These calculated values have been blurred a little, so none is exact.

Approximate DFT-r2SCAN migration barrier in all three dimensions for Siᵢ migration in fluorite-type calcium difluoride (q = +4) (remark: 8 of the search's elastic bands or relaxations gave no result, which could hide a lower path; r2SCAN's barrier changed by -0.53 eV from the smaller supercell to the larger, so it may not be converged in the cell's size; Not every hop of the path was converged in the final supercell; The lowest form's or the saddle's largest moves, in the smaller cell and then in HSE06, add up to over 0.8 Å, so HSE06's value is less sure): 2.16 eV.
The migration energy barrier along the [0 1 0] direction obtained with approximate DFT-r2SCAN for Brᵢ migration in ordered crystalline indium gallium zinc oxide (q = -1) (remark: r2SCAN's barrier changed by -0.40 eV from the smaller supercell to the larger, so it may not be converged in the cell's size; In r2SCAN another form that isn't compact lies up to 0.2 eV below the one that the barrier counts from) is about 1.16 eV.
Within the approximate DFT-r2SCAN approximation, the migration barrier in the (0 0 1) plane for Taᵢ migration in hexagonal boron nitride (q = +2, unpaired electrons: 3) takes the value 1.7 eV.
Note that the approximate DFT-HSE06 migration barrier in the (1 0 0) plane for F migration by the vacancy mechanism in HfO2 (P21/c, monoclinic, on O's site, paired with a vacancy of O, charge +3) (remark: The guest and the vacancy have formal charges of one sign, so they may repel, and be kept together only by the definition) is about 1.45 eV.
The short answer is that the approximate DFT-HSE06 migration barrier in all three dimensions for Beᵢ migration in fluorite-type calcium difluoride (q = +2) is 0.98 eV.
Approximate DFT-HSE06 | Nᵢ migration in tetragonal strontium titanium trioxide (q = +3) | migration barrier in the (0 0 1) plane | 0.51 eV
For the migration energy barrier along the [1 0 0] direction for Znᵢ migration in ordered ferroelectric hafnium zirconate (q = 0), the approximate DFT-r2SCAN value is about 1.61 eV.
The value we adopt for the approximate DFT-r2SCAN migration barrier in all three dimensions of Sbᵢ migration in fluorite-type calcium difluoride (q = -1) (remark: The lowest form's or the saddle's largest moves, in the smaller cell and then in HSE06, add up to over 0.8 Å, so HSE06's value is less sure) is about 0.18 eV.
